Surrogate-model predictions

{"formula": "film of cubic PdCu3(111) on tetragonal BaO2(001)", "xc": "ML-estimated r2SCAN+rVV10", "remark": "this method failed a lab check: work of separation", "work of separation W_sep [J/m2]": 0.9}
{"formula": "film of cubic VN(100) on fcc Pt(111)", "xc": "ML-estimated r2SCAN+rVV10", "work of separation W_sep [J/m2]": 2.7}